Surrogate-model predictions

Task: estimate the surrogate HSE06 result for Lu substituting for In adjacent to the O self-interstitial (Lu_In–O_i) in monoclinic ZnGaInO4 [P2/m] (atomically ordered alloy).
Answer: binding energy (positive if they attract) (Fermi level at the conduction band's bottom) 0.44 eV

Task: estimate the ML-estimated HSE06 result for O substituting for Si adjacent to Sn substituting for Si (OSi–SnSi) in zinc-blende SiGe (atomically ordered alloy).
Answer: binding energy (positive if they attract) (O_Si(-1) + Sn_Si(0) → O_Si–Sn_Si(-1)) 0.38 eV

Q: What does ML-HSE06 give for Nb substituting for Ga adjacent to interstitial Li (Nb_Ga–Li_i) in GaN?
A: The binding energy (positive if they attract) (between neutral defects) is 0.27 eV.

Task: estimate the ML-predicted HSE06 result for Cl substituting for O adjacent to Ta substituting for Al (ClO–TaAl) in alpha-Al2O3 [R-3c].
Answer: binding energy (positive if they attract) (Fermi level at the valence band's top) -0.81 eV

Task: estimate the estimated HSE06 result for Mg on Zr's site next to W on Zr's site in monoclinic ZrO2 [P21/c].
Answer: binding energy (positive if they attract) (Mg_Zr(0) + W_Zr(+2) → Mg_Zr–W_Zr(+2)) 0.32 eV

Q: What does estimated HSE06 give for Mo substituting for In adjacent to interstitial Fe (Mo_In–Fe_i) in CuAu-I ordered GaInAs2 [P-4m2] (atomically ordered alloy)?
A: The binding energy (positive if they attract) (between neutral defects) is 0.35 eV.

Task: estimate the estimated HSE06 result for Ca substituting for Sn adjacent to F substituting for O (CaSn–FO) in rutile SnO2 [P42/mnm].
Answer: binding energy (positive if they attract) (Fermi level at mid-gap) 1.49 eV

Q: What does ML-predicted HSE06 give for Fe substituting for Ga adjacent to Si substituting for Ga (FeGa–SiGa) in monoclinic Ga2O3?
A: The binding energy (positive if they attract) (Fe_Ga(+1) + Si_Ga(+1) → Fe_Ga–Si_Ga(+2)) is -0.23 eV.

Q: What does surrogate HSE06 give for N substituting for P adjacent to interstitial K (N_P–K_i) in InP?
A: The binding energy (positive if they attract) (between neutral defects) is 0.05 eV.

Task: estimate the surrogate HSE06 result for As substituting for N adjacent to interstitial Cl (As_N–Cl_i) in AlN.
Answer: binding energy (positive if they attract) (Fermi level at the conduction band's bottom) 0.35 eV

Q: What does surrogate HSE06 give for C substituting for Zn adjacent to Cu substituting for Zn (CZn–CuZn) in ZnO?
A: The binding energy (positive if they attract) (C_Zn(0) + Cu_Zn(0) → C_Zn–Cu_Zn(0)) is 0.8 eV.

Task: estimate the surrogate HSE06 result for Re substituting for In adjacent to interstitial Fe (Re_In–Fe_i) in cubic In2O3.
Answer: binding energy (positive if they attract) (Re_In(+1) + Fe_i(0) → Re_In–Fe_i(+1)) 0.43 eV

Task: estimate the ML-estimated HSE06 result for Hf substituting for Al adjacent to Zr substituting for Al (HfAl–ZrAl) in rhombohedral AlLaO3 [R-3c].
Answer: binding energy (positive if they attract) (between neutral defects) 0.11 eV

Task: estimate the ML-HSE06 result for P substituting for O adjacent to interstitial F (P_O–F_i) in cubic Y2O3.
Answer: binding energy (positive if they attract) (P_O(+3) + F_i(-1) → P_O–F_i(+2)) 2.34 eV

Task: estimate the surrogate HSE06 result for interstitial Mn adjacent to interstitial Ni (Mn_i–Ni_i) in Si.
Answer: binding energy (positive if they attract) (Fermi level at the valence band's top) 0.22 eV

Task: estimate the estimated HSE06 result for Sc on La's site next to Zr on La's site in hexagonal La2O3 [P-3m1].
Answer: binding energy (positive if they attract) (between neutral defects) 0.21 eV

Task: estimate the ML-predicted HSE06 result for a vacancy on the O sublattice adjacent to interstitial vanadium in monoclinic HfO2 [P21/c].
Answer: binding energy (positive if they attract) (v_O(+2) + vanadium_i(+1) → v_O–vanadium_i(+3)) 0.3 eV

Task: estimate the ML-estimated HSE06 result for interstitial Cu adjacent to interstitial H (Cu_i–H_i) in CdTe.
Answer: binding energy (positive if they attract) (Fermi level at the conduction band's bottom) 0.75 eV

Task: estimate the ML-HSE06 result for F substituting for O adjacent to La substituting for Ti (FO–LaTi) in anatase TiO2.
Answer: binding energy (positive if they attract) (Fermi level at mid-gap) 0.17 eV

Task: estimate the ML-HSE06 result for Fe substituting for Si adjacent to interstitial F (Fe_Si–F_i) in quartz (SiO2) [P3221].
Answer: binding energy (positive if they attract) (Fe_Si(-1) + F_i(-1) → Fe_Si–F_i(-2)) -0.86 eV

Q: What does ML-estimated HSE06 give for Cd substituting for W adjacent to Sb substituting for W (CdW–SbW) in 2H-WSe2?
A: The binding energy (positive if they attract) (between neutral defects) is 0.34 eV.

Task: estimate the surrogate HSE06 result for Be on Ge's site next to Y on Ge's site in rutile GeO2 [P42/mnm].
Answer: binding energy (positive if they attract) (Be_Ge(+1) + Y_Ge(0) → Be_Ge–Y_Ge(+1)) 1.79 eV

Task: estimate the ML-HSE06 result for Li substituting for Mo adjacent to interstitial Na (Li_Mo–Na_i) in 2H-MoS2 [P63/mmc].
Answer: binding energy (positive if they attract) (Li_Mo(-2) + Na_i(+1) → Li_Mo–Na_i(-1)) 1.2 eV

Q: What does estimated HSE06 give for Cl substituting for O adjacent to Fe substituting for Si (ClO–FeSi) in zircon-type ZrSiO4?
A: The binding energy (positive if they attract) (Cl_O(+1) + Fe_Si(+1) → Cl_O–Fe_Si(+2)) is 0.24 eV.